## a-Ge12Sb54Se21Te13
ML-r²SCAN with HSE06's shift results
remark: a learned potential made the glass; this method failed a lab check
predicted Tauc gap: 0.36 eV

## orthorhombic TiO2(110) with a cubic YZn(100) overlayer, coincidence cell 2
ML-r²SCAN+rVV10 with HSE06 band edges results
remark: this method failed a lab check
electron barrier: 0.41 eV

## ordered In1.5Al0.5O3 [R-3], Li(i)
ML-DFT-HSE06 results
remark: further charges may be stable
transition level above valence band (+1/0): 3.34 eV

## BaAl4SnTe8 [C2]
ML-r²SCAN and r²SCAN+rVV10 results
electronic permittivity: 7.58